Task: estimate the ML-DFT (r2SCAN) result for a (1 0 0) slab of orthorhombic Cu8Ni3Ag6Pd3Au4 [Pmma].
Answer: specific surface energy 1.30 J/m2

Task: estimate the ML-DFT (r2SCAN) result for a (1 1 1) slab of monoclinic hafnium zirconium oxide (Hf2Zr2O) [C2/m].
Answer: specific surface energy 1.91 J/m2

Q: What does ML-r2SCAN+rVV10 give for a (02-21) slab of rhombohedral C8H10CuNS [R3]?
A: The specific surface energy is 0.16 J/m2.

Task: estimate the ML-DFT (r2SCAN) result for a (1 0 1) slab of orthorhombic TaIn6Co2Rh5Au2 [Cmmm].
Answer: specific surface energy 1.29 J/m2